Estimates from a network trained on simulations for materials that may not exist (not calculations)

## trigonal C3 Hf4 P2 V1 (P-3m1)
ML-r2SCAN results
ΔEf: -1.10 eV atom⁻¹

## orthorhombic Ca1 Ir1 Si2 (Cmcm)
ML-r2SCAN results
B0: 111 GPa

## monoclinic Cd2 Fe1 O8 S6 V1 Zr4 (P21/c), (010)-oriented surface
ML-r2SCAN results
surface energy γ: 0.62 J/m²

## junction between InxGa1−xN (x = 0.0625) and InxAl1−xN (x = 0.3125) grown on Al0.625Ga0.375N(0001)
ML-HSE06 + spin-orbit coupling results
remark: this method failed a lab check
valence band offset of the first layer with respect to the second layer: 0.08 eV

## cubic Al2 C1 Sc3 (P4132)
ML-r2SCAN results
intrinsic resistivity at 300 K: 96 uOhm cm

## Lu2ZnSe4 (P-421c), neutral Lu vacancy, Lu-rich
ML-r2SCAN+rVV10 results
defect formation energy: 7.93 eV

## C2 BaTi2O5(10-1) on P42/mnm MgF2(110)
ML-r2SCAN+rVV10 results
remark: this method failed a lab check
separation work: 1.03 J/m²

## P63/mmc ruthenium(0001) on P3121 gallium phosphate (10-10), coincidence cell 3
ML-r2SCAN+rVV10 results
remark: this method failed a lab check
separation work: 0.96 J/m²

## V2AuAl (P4/mmm)
ML-r2SCAN results
predicted E_gap: 0.00 eV

## PbTiO3/NaNbO3 on SrTiO3(001)
an ML model of a dielectric-dependent hybrid + spin-orbit coupling results
remark: this method failed a lab check
valence band offset of the first layer with respect to the second layer: 1.28 eV

## orthorhombic Cu1 Lu3 O6 (Ibca)
ML-r2SCAN results
direction-averaged coefficient of linear thermal expansion (CLTE) at room temperature: 7.4 ppm/°C

## amorphous Al0.63Si0.14Bi0.12Ba0.11Ox
ML-r2SCAN+rVV10 results
remark: a learned potential made the glass
formation energy per atom: -3.00 eV atom⁻¹

## triclinic Ga4 N16 Sb3 Ta1 Zn8 (P1)
ML-HSEsol results
ΔEf: -0.25 eV atom⁻¹

## junction between SrZrxTi1−xO3 (x = 0.25) and BaxCa1−xHfO3 (x = 0.5) grown on SrSnO3(001)
an ML model of a dielectric-dependent hybrid + spin-orbit coupling results
remark: this method failed a lab check
conduction band offset of the second layer with respect to the first layer: 1.89 eV

## orthorhombic Ag1 Se3 Sr1 Y1 (Cmcm), antisite yttrium on the strontium sublattice (YSr), in the growth that favours it most
ML-r2SCAN+rVV10 with HSE06 band edges results
remark: further charges may be stable
ΔHf (EF = E_VBM + Eg/2): 1.20 eV

## rhombohedral Ac1 Rb1 S1 Se1 (R3m), (11-20)-oriented surface
ML-r2SCAN+rVV10 results
valence band maximum below the vacuum level: 4.45 eV